ML-HSE predicts that an aluminum-for-zinc substitution (Al_Zn) in cubic Zn₄TeS₃ in P4̄3m (remark: further charges may be stable) has a transition level above valence band (+1/0) of 2.4 eV. ML-r²SCAN with HSE06 band edges gives an arsenic-for-selenium substitution (As_Se) in cubic ZnSe in F4̄3m (remark: further charges may be stable) a transition level above valence band (+1/0) of 0.2 eV. ML-HSE predicts that a bromine-for-selenium substitution (Br_Se) in triclinic K₂SiSe₃ in P1̄ (remark: further charges may be stable) has a transition level above valence band (+1/0) of 2.0 eV. ML-DD-RSH-CAM gives interstitial C in C10H7Br5O in P-1 (remark: further charges may be stable) a transition level above valence band (+1/0) of 2.1 eV.